Estimates, from a fitted model

Columns: ML-estimated Youngs modulus [GPa]; ML-estimated hardness [GPa]
MgCo2P 210 7.6
P63/mmc Ti6SiNO4 272 10
P42/nmc Zr0.98Y0.02O1.971 205 10
C2/m Er2Gd2Eu2Si6O21 164 9
Ti3Si0.22Ge0.78C2 317 2.9
NbBi2AuO7 117 4.3
Sc0.8Al0.2B1.97 381 20
TbCoSb 129 5.2
W0.8Mo0.2C0.98 638 26
Zr5Al2.39Si0.61 163 8
HfNbTaScZrC5 425 25
MnS12 19.4 1.0
SnSeO3 60 3.5
ScGe3N3O3 165 11
Fm-3m Ti0.7W0.3C 518 35
V0.8W0.2O2 226 11
InGe 52 2.0
ZrH4C4N 41.0 3.3
Al0.1Mn2.3Ga 171 5.7
CaMoV 80 2.6
P63/mmc Nb2AlB 295 9
SrSi0.03Al0.97Ge 82 3.3
Sr2CaSbN 98 3.8
Ba0.42Ni4Sb9.1Sn2.9 107 4.6
Ti0.88V0.12C 465 32
TaNbCo2O8 243 12
MgCu1.77C0.23 110 5.8
Mn13I126 13.1 0.63
Nb0.513Ru0.027Ta0.22V0.24C 467 28
Sc8N 97 2.5
Fm-3m Ni0.26V0.74C 366 17
Co0.2Zn0.8S 85 2.9